crystal	symmetry	method	shear modulus [GPa]
HgNO$_8$SnTe	Pmc2$_1$	ML-r2SCAN	28.4